# Learned estimates of DFT results for known or invented materials

ML-r2SCAN meta-GGA run on Cs5TlFe4Cu3F24 in P21/c (remark: without LO-TO splitting) finished: highest zone-center phonon frequency = 584 cm-1
ML-HSE06 hybrid DFT run on orthorhombic CdZnO2 in No. 33 (remark: without LO-TO splitting) finished: highest zone-center phonon frequency = 553 cm-1
ML-r2SCAN+U run on olivine-type CaMnSiO4 (remark: without LO-TO splitting) finished: highest zone-center phonon frequency = 956 cm-1
ML-r2SCAN+U run on orthorhombic KSrB3O6 in No. 20 (remark: without LO-TO splitting) finished: highest zone-center phonon frequency = 1516 cm-1
ML-r2SCAN meta-GGA run on Ba6Tb6Mg3Ga4O24 in P1 (remark: without LO-TO splitting) finished: highest zone-center phonon frequency = 717 cm-1
ML-HSE06 hybrid DFT run on orthorhombic Hf2TiO5 in No. 29 (remark: without LO-TO splitting) finished: highest zone-center phonon frequency = 724 cm-1
ML-r2SCAN0 run on cubic CaLu2S4 in No. 227 (remark: without LO-TO splitting) finished: highest zone-center phonon frequency = 338 cm-1
ML-r2SCAN+U run on orthorhombic Ba3SrCr2O8 in No. 62 (remark: without LO-TO splitting) finished: highest zone-center phonon frequency = 813 cm-1
ML-r2SCAN+rVV10 run on Pm3ScS6 in Cmc21 (remark: without LO-TO splitting) finished: highest zone-center phonon frequency = 373 cm-1
ML-r2SCAN meta-GGA run on triclinic C22H36N4O8 in No. 2 (remark: without LO-TO splitting) finished: highest zone-center phonon frequency = 3278 cm-1
ML-r2SCAN+rVV10 run on monoclinic NaAgTeS3 in No. 14 (remark: without LO-TO splitting) finished: highest zone-center phonon frequency = 347 cm-1
ML-r2SCAN meta-GGA run on orthorhombic PbSc2S4 in No. 63 (remark: without LO-TO splitting) finished: highest zone-center phonon frequency = 356 cm-1
ML-r2SCAN meta-GGA run on AgVO4 in C2/c (remark: without LO-TO splitting) finished: highest zone-center phonon frequency = 919 cm-1
ML-r2SCAN meta-GGA run on cubic Pt7Ge in No. 225 (remark: without LO-TO splitting) finished: highest zone-center phonon frequency = 209 cm-1
ML-r2SCAN+U run on triclinic Hf4O7 in No. 2 (remark: without LO-TO splitting) finished: highest zone-center phonon frequency = 725 cm-1
ML-r2SCAN meta-GGA run on rhombohedral Ba7In(BO3)6 in No. 148 (remark: without LO-TO splitting) finished: highest zone-center phonon frequency = 1252 cm-1
ML-r2SCAN meta-GGA run on GeMg(SCN)4 in I-4 (remark: without LO-TO splitting) finished: highest zone-center phonon frequency = 2154 cm-1
ML-r2SCAN meta-GGA run on tetragonal Ba2OTe in No. 129 (remark: without LO-TO splitting) finished: highest zone-center phonon frequency = 369 cm-1
ML-r2SCAN+U run on orthorhombic GdMnGe2O7 in No. 67 (remark: without LO-TO splitting) finished: highest zone-center phonon frequency = 866 cm-1
ML-r2SCAN+U run on monoclinic manganous sulfite (MnSO3) in No. 14 (remark: without LO-TO splitting) finished: highest zone-center phonon frequency = 1099 cm-1
ML-r2SCAN meta-GGA run on triclinic Zn7Be8OsS16 in No. 1 (remark: without LO-TO splitting) finished: highest zone-center phonon frequency = 572 cm-1
ML-r2SCAN meta-GGA run on monoclinic InGa2Se4 in No. 9 (remark: without LO-TO splitting) finished: highest zone-center phonon frequency = 281 cm-1
ML-r2SCANh run on tetragonal K2BeGeSe4 in No. 121 (remark: without LO-TO splitting) finished: highest zone-center phonon frequency = 451 cm-1
ML-r2SCAN meta-GGA run on SrRh2Se4 in P21/m (remark: without LO-TO splitting) finished: highest zone-center phonon frequency = 257 cm-1
ML-r2SCAN meta-GGA run on triclinic Ag5NbO5 in No. 1 (remark: without LO-TO splitting) finished: highest zone-center phonon frequency = 766 cm-1
ML-r2SCAN+U+rVV10 run on triclinic RaSeO4 in No. 2 (remark: without LO-TO splitting) finished: highest zone-center phonon frequency = 906 cm-1
ML-HSEsol run on orthorhombic Al3GaAsN3 in No. 71 (remark: without LO-TO splitting) finished: highest zone-center phonon frequency = 787 cm-1
ML-r2SCAN meta-GGA run on tetragonal CaCdPbCO6 in No. 99 (remark: without LO-TO splitting) finished: highest zone-center phonon frequency = 1313 cm-1
ML-r2SCAN+U run on monoclinic Co3(BiO3)F3 in No. 7 (remark: without LO-TO splitting) finished: highest zone-center phonon frequency = 610 cm-1
ML-r2SCAN meta-GGA run on trigonal GaTiAsO6 in No. 150 (remark: without LO-TO splitting) finished: highest zone-center phonon frequency = 795 cm-1
ML-r2SCAN meta-GGA run on monoclinic TlCrO4F in No. 12 (remark: without LO-TO splitting) finished: highest zone-center phonon frequency = 1001 cm-1
ML-r2SCAN+U run on monoclinic chromium(IV) fluoride (CrF4) in No. 15 (remark: without LO-TO splitting) finished: highest zone-center phonon frequency = 778 cm-1